Neural-network predictions for known or invented materials (not simulated directly):

Crystal  Space group  Theory  Result
NaZn2GaTe4(110)  I-42m, tetragonal  ML-r2SCAN+rVV10  surface energy 0.4 J/m²
Sr3Pt2(411)  I4/mmm, tetragonal  ML-r²SCAN  work function 2.5 eV